ML estimates for materials that may not exist (not first-principles results)

ML-r2SCAN run on Cs2FeAg6F18 (I4/m) finished: crystal binding energy relative to isolated atoms = 3.25 eV/atom
ML-r2SCAN+rVV10 run on FrCs6Rb2Tl9Cl18 (C2/m) finished: E_form (SOC) = -1.68 eV/atom
ML-r2SCAN shifted to the HSE06 gap run on NbRhCuAl (F-43m) finished: refractive index at 589 nm = 4.83
ML-r2SCAN+rVV10 run on ordered CdSe0.75Te0.25 (Pmn21) finished: mean atomic volume = 29.9 Å³/atom
ML-r2SCAN run on TiMoAs4 (Cmmm) finished: αs (opaque sample) = 49.0 %
ML-r2SCAN run on Co2Ni13 (P-1) finished: width of the hyperbolic frequency range = 0.000 eV
ML-r2SCAN run on Bi16Ir4Fe4O (F-43m) finished: stiffness matrix element C12 = 53 GPa
ML-r2SCAN+rVV10 shifted to the HSE06 gap run on Nb3Cl8 (P-3m1) finished: refractive index at 589 nm = 2.32
ML-r2SCAN+rVV10 run on GaBAs2 (I-42d), neutral As vacancy, As-rich finished: ΔEf without atomic relaxation = 4.46 eV
ML-r2SCAN run on Ag6MgSn (P-6m2) finished: average sound velocity = 1.87 km s⁻¹
ML-r2SCAN run on Zr2Ti3Au (P63/mmc) finished: stiffness matrix element C11 = 187 GPa
ML-r2SCAN run on HfNi4P16 (C2/c) finished: E_form (SOC) = -0.40 eV/atom